ordered Cd₀.₈Mg₀.₂Te (space group I4̄, tetragonal) by ML-r²SCAN (remark: without LO-TO splitting) → top optical phonon 244 cm⁻¹
Sr₃YFeN₄ (space group P1̄, triclinic), (011) surface plane by ML-r²SCAN → surface energy 0.85 J/m²